Estimated by a model fitted to DFT

Within ML-estimated HSE06, Hf on Al's site next to interstitial Cr in rhombohedral LaAlO3 in R-3c (remark: shallow levels aren't counted) is found to have a transition level above valence band (+1/0) of 4.84 eV.

A Cd–F defect pair (Cd_Mg–F_O) in magnesium oxide (MgO) was studied in ML-predicted HSE06 (remark: shallow levels aren't counted), where its transition level above valence band (+1/0) equals 5.62 eV.

A S–Ni defect pair (S_O–Ni_i) in beta-gallium oxide in C2/m was studied in ML-estimated HSE06 (remark: shallow levels aren't counted), where its transition level above valence band (+6/+4) equals 0.64 eV.

Within ML-predicted HSE06, a Be–N defect pair (Be_Zn–N_S) in zincblende zinc sulfide (remark: shallow levels aren't counted) is found to have a transition level above valence band (0/-1) of 0.82 eV.